Neural-network predictions for real and hypothetical materials.

[ML-r2SCAN+rVV10 with HSE06 band edges] tetragonal Al2GeSe4 (P4/mmm, tetragonal), missing aluminum atom (v(Al)) (remark: further charges may be stable): (0/1−) acceptor level above the valence band = 0.09 eV
[ML-r2SCAN+rVV10] Pb(111) on NiSi2(111) (fluorite structure) (remark: this method failed a lab check): work of separation (WoS) = 1.18 J m⁻²
[ML-r2SCAN] SrCa4Mg2 (Cmmm): unscreened plasma frequency = 3.83 eV
[ML-r2SCAN] a-SiO2/a-HfO2 (oxide layer: 75% C + 25% Mg) (remark: a learned potential made the glass; this method failed a lab check; the HfO2 is largely crystalline): threshold voltage shift ΔV_th = -0.544 V